(010)-oriented HfFe3BAs surface (Pm, #6) | an ML model of the study of adsorption in HSE06 (starting from r2SCAN+rVV10's structures) | energy of chlorine adsorption with the Heyd–Scuseria–Ernzerhof (HSE06) functional: -2.25 eV
NiAu2ZrO4 (Pm) | ML-r2SCAN+U (remark: without LO-TO splitting) | highest phonon wavenumber at q = 0 (without LO–TO splitting): 688 cm-1
amorphous Fe-Nb (22 at.% Nb, balance Fe) | ML-r2SCAN meta-GGA (remark: a learned potential made the glass) | formation energy: 0.15 eV/atom
Y4PdSi3 (Pmm2, #25) | ML-r2SCAN meta-GGA | formation energy: -0.89 eV/atom
Pd3Zn (Cmm2, #35) | ML-r2SCAN meta-GGA | room-temperature resistivity: 13.1 μΩ cm
Rb6CrRu3Br6Cl14 (C2/m) | ML-r2SCAN+rVV10 | electron effective mass m*: 12.9 m0
CaYAuTe2Se (Cmcm, #63) | ML-HSE06 hybrid DFT | predicted VBM–CBM gap: 1.29 eV
amorphous Si24.8B12.8O49.3N13.1 | ML-r2SCAN with HSE06's shift (remark: a learned potential made the glass; this method failed a lab check) | predicted Tauc gap energy ET: 5.74 eV
MgF2 (P42/mnm, #136), O_F center | ML-HSE06 hybrid DFT (remark: further charges may be stable) | acceptor ionization energy (0/-): 5.15 eV
Na3LiMgAlSbAs2 (Ibam, #72) | ML-r2SCAN+rVV10 | modulus of rigidity: 23.6 GPa
(10-10)-oriented BaGe4O9 surface (P-6c2, #188), from the bulk band edges | ML-HSE06 hybrid DFT | ionisation energy: 8.90 eV
Mg3(PO4)2 (C2/c, #15) | ML-r2SCAN meta-GGA | compression modulus: 84 GPa
pyrochlore Er2Ge2O7 | ML-PBEsol+U | electronic part of the relative permittivity (εel): 4.32
Cu7Bi2As7O17 (P21/m) | ML-r2SCAN meta-GGA | electronic part of the relative permittivity (εel): 5.16
CrPd5Ag4 (P-1, #2) | ML-r2SCAN meta-GGA | formation energy: -0.08 eV/atom
Ag3AuIn3O8 (P-1, #2), V_O^{×} center, O-rich | ML-r2SCAN meta-GGA | defect formation energy: 1.79 eV